Estimates from a network trained on simulations.

ML-r2SCAN+rVV10 shifted to the HSE06 gap gives AgSbP$_{2}$Se$_{6}$ (#148) a predicted onset above band gap of 0.219 eV.
ML-DFT-r2SCAN gives V$_{11}$GeSi$_{4}$ (#97) a density of 5.98 g/cm³.